Estimated by a model fitted to DFT

According to ML-HSE06, P on Hf's site next to Sr on Hf's site in monoclinic HfO2 has a reaction energy gain for P_Hf(-3) + Sr_Hf(-2) → P_Hf–Sr_Hf(-5) of -0.68 eV.